Co3 Mn1 N1 (#221) was studied in ML-DFT (r2SCAN), where its unscreened Drude ħω_p equals 3.46 eV.
GeSi4Se6 (F-43m) (at 300 K) was studied in ML-DFT (r2SCAN), where its 90% quantile of the κL-weighted phonon frequency distribution equals 102 cm^-1.
Within ML-r2SCAN+rVV10, Br6 Ca1 Cs2 Sr1 (#14) is found to have an energy offset between the first and second valence bands of 0.000 eV.
Bi1 Fe1 La1 Mg1 O6 (#7) was studied in ML-r2SCAN+U, where its stiffness matrix element C33 equals 213 GPa.
Within ML-r2SCAN with HSE06 band edges, interstitial O in Ti2Nb2O9 (Cmcm) (remark: further charges may be stable) is found to have a (0/+) CTL below the CBM of 2.20 eV.
Ba3Ag (P4/mmm) was studied in ML-DFT (r2SCAN), where its ε2 at 1.5 eV excluding the intraband (Drude) term equals 13.1.
O7 Ta2 Zr1 (#2) was studied in ML-r2SCAN + SOC, where its electronic band gap at the r2SCAN+SOC level equals 3.57 eV.
Within ML-DFT (r2SCAN), FeAl2Si (P63/mmc) is found to have a net spin moment of 0.000 μB per atom.
Within ML-DFT (r2SCAN), Ag2 Fe1 Mo8 (#12) is found to have a ρλ product along the best axis of 14.7 ×10⁻¹⁶ Ω m².
Within ML-r2SCAN+rVV10 and r2SCAN, Bi4 S3 Se3 (#160) is found to have a highest e31,f under substrate clamping of 0.40 C/m².
Cu1 Pd5 (#123) was studied in ML-DFT (r2SCAN), where its product of electrical resistivity ρ and carrier mean free path λ equals 6.8 ×10⁻¹⁶ Ω m².
C15H14BrNO2 (#2) was studied in ML-hybrid DFT (HSE06), where its estimated min. direct gap equals 3.64 eV.
Within ML-DFT (r2SCAN), Al1 Sb2 Th1 (#193) is found to have an E-modulus of 93 GPa.
Mg on In's site in In4Sn3O12 (P1) (in the growth that favours it most) was studied in ML-r2SCAN with HSE06 band edges (remark: further charges may be stable), where its charge-state -1 formation energy (EF at the VB maximum) equals 2.88 eV.
Within ML-r2SCAN + SOC, Ba2AuF6 (Cmce) is found to have a CB spin splitting of 0.0 meV.
Within ML-DFT (r2SCAN), Ca1 Ir1 Sn1 Zn1 (#38) is found to have an ε2 at 0.75 eV excluding the intraband (Drude) term of 40.5.